Estimates from a network trained on simulations for known or invented materials (not simulated directly)

[ML-HSE06 hybrid DFT] Sr8TlGa3Bi4Se20 (space group Cmc2_1, No. 36): electronic contribution to the polarizability = 85 Å³ per formula unit
[ML-r²SCAN and r²SCAN+rVV10] In5AgB6Mo3S20 (space group P1, No. 1): electronic contribution to the polarizability = 85 Å³ per formula unit
[ML-HSE06 hybrid DFT] Sr4NiO6 (space group R-3c): electronic contribution to the polarizability = 19.7 Å³ per formula unit
[ML-HSE06 hybrid DFT] Ca3ZrSn2O9 (space group P-3m1): electronic contribution to the polarizability = 21.6 Å³ per formula unit
[ML-HSE06 hybrid DFT] Mg5O8 (space group C2/m, No. 12): electronic contribution to the polarizability = 12.6 Å³ per formula unit
[ML-HSE06 hybrid DFT] BaCuSnB6O12 (space group Pmn2_1, No. 31): electronic contribution to the polarizability = 22.8 Å³ per formula unit
[ML-r²SCAN and r²SCAN+rVV10] Rb2Ba3Cu2V2S10 (space group C2/m, No. 12): electronic contribution to the polarizability = 64.3 Å³ per formula unit
[ML-HSE06 hybrid DFT] BaIr4(PO4)6 (space group R-3, No. 148): electronic contribution to the polarizability = 54.9 Å³ per formula unit
[ML-HSE06 hybrid DFT] YRhF6 (space group Fm-3m, No. 225): electronic contribution to the polarizability = 9.4 Å³ per formula unit
[ML-r2SCAN meta-GGA] NaLiCdO2 (space group P3m1, No. 156): electronic contribution to the polarizability = 7.1 Å³ per formula unit
[ML-HSE06 hybrid DFT] rubidium fluorosilicate (space group P-3m1, No. 164): electronic contribution to the polarizability = 7.7 Å³ per formula unit
[ML-HSE06 hybrid DFT] RbScS2 (space group R-3m, No. 166): electronic contribution to the polarizability = 13.1 Å³ per formula unit
[ML-r2SCAN meta-GGA] Ga3AsO6 (space group R3m): electronic contribution to the polarizability = 14.1 Å³ per formula unit
[ML-r²SCAN+U] Fr4NpCoF13 (space group I4/m, No. 87): electronic contribution to the polarizability = 28.8 Å³ per formula unit
[ML-HSE06 hybrid DFT] K3Nd6RuC15N24 (space group Fmmm, No. 69): electronic contribution to the polarizability = 54.8 Å³ per formula unit
[ML-r2SCAN meta-GGA] Ba2Zn3Se5 (space group Cmc21): electronic contribution to the polarizability = 40.5 Å³ per formula unit